At the ML-r²SCAN level, tetragonal CsLi2InN2 (I4/mmm) (300 K) shows a κ_lat without phonon-isotope scattering of 4 W m-1 K-1.
According to ML-r²SCAN+rVV10, BMoWNO9 (P-1) has an average lattice thermal conductivity κL at 300 K without isotope scattering (Boltzmann transport equation, r2SCAN) of 2.9 W m-1 K-1.
At the ML-r²SCAN level, Sr3AlN3 (P63/m) (at 300 K) shows a κ_lat without phonon-isotope scattering of 5 W m-1 K-1.
According to ML-r²SCAN+rVV10, cubic In7AlSb8 (F-43m) (300 K) has a κ_lat without phonon-isotope scattering of 11 W m-1 K-1.
According to ML-r²SCAN+rVV10, K2NaBP2 (F-43m) (at 300 K) has a κ_lat without phonon-isotope scattering of 1.4 W m-1 K-1.
At the ML-r²SCAN+rVV10 level, Ag2HgSiSe4 (I-42m) shows an average lattice thermal conductivity κL at 300 K without isotope scattering (Boltzmann transport equation, r2SCAN) of 0.3 W m-1 K-1.
At the ML-r²SCAN level, LiAgZrSe3 (P21/m) shows an average lattice thermal conductivity κL at 300 K without isotope scattering (Boltzmann transport equation, r2SCAN) of 1.0 W m-1 K-1.
At the ML-r²SCAN level, GePd3O8 (Pm) (temperature: 300) shows an average lattice thermal conductivity κL at 300 K without isotope scattering (Boltzmann transport equation, r2SCAN) of 43 W m-1 K-1.
At the ML-r²SCAN+rVV10 level, Ba4TiAs4 (P-43n) shows an average lattice thermal conductivity κL at 300 K without isotope scattering (Boltzmann transport equation, r2SCAN) of 1.3 W m-1 K-1.
According to ML-r²SCAN, Gd2W3O12 (C2/c) (at 300 K) has a κ_lat without phonon-isotope scattering of 1.7 W m-1 K-1.
According to ML-r²SCAN, monoclinic Sm2P2SO7 (Cc) (300 K) has a κ_lat without phonon-isotope scattering of 2.1 W m-1 K-1.
According to ML-r²SCAN, tetragonal MgScGaS4 (P4_2mc) (300 K) has a κ_lat without phonon-isotope scattering of 7 W m-1 K-1.
According to ML-r²SCAN, rhombohedral Pb3Mo2O9 (R-3m) (300 K) has a κ_lat without phonon-isotope scattering of 1.0 W m-1 K-1.
According to ML-r²SCAN, tetragonal HfNb3O6 (P-4m2) (300 K) has a κ_lat without phonon-isotope scattering of 13 W m-1 K-1.
At the ML-r²SCAN level, monoclinic Rb3GeHCl4 (P2_1) (300 K) shows a κ_lat without phonon-isotope scattering of 0.4 W m-1 K-1.
According to ML-r²SCAN+rVV10, CaBeBr4 (Pnma) (temperature: 300) has an average lattice thermal conductivity κL at 300 K without isotope scattering (Boltzmann transport equation, r2SCAN) of 0.7 W m-1 K-1.
According to ML-r²SCAN, monoclinic ZnSiAsP (Cc) (300 K) has a κ_lat without phonon-isotope scattering of 23 W m-1 K-1.
According to ML-r²SCAN+rVV10, tetragonal silver selenogallate (AgGaSe2) (I-42d) has an average lattice thermal conductivity κL at 300 K without isotope scattering (Boltzmann transport equation, r2SCAN) of 0.7 W m-1 K-1.
According to ML-r²SCAN+rVV10, orthorhombic antiperovskite Sr3SiO (300 K) has a κ_lat without phonon-isotope scattering of 2.6 W m-1 K-1.
At the ML-r²SCAN level, MgWO4·H2O (P21/c) (at 300 K) shows a κ_lat without phonon-isotope scattering of 3.0 W m-1 K-1.
At the ML-r²SCAN+rVV10 level, monoclinic ThB4O8 (C2/c) shows an average lattice thermal conductivity κL at 300 K without isotope scattering (Boltzmann transport equation, r2SCAN) of 13 W m-1 K-1.
At the ML-r²SCAN level, monoclinic Ba3GaAlO6 (Cm) shows an average lattice thermal conductivity κL at 300 K without isotope scattering (Boltzmann transport equation, r2SCAN) of 2.3 W m-1 K-1.
According to ML-r²SCAN+rVV10, orthorhombic silicon monoarsenide (SiAs) (Cmc2_1) (temperature: 300) has an average lattice thermal conductivity κL at 300 K without isotope scattering (Boltzmann transport equation, r2SCAN) of 29 W m-1 K-1.
According to ML-r²SCAN, Sr6MgRu2O12 (C2/m) (at 300 K) has a κ_lat without phonon-isotope scattering of 3 W m-1 K-1.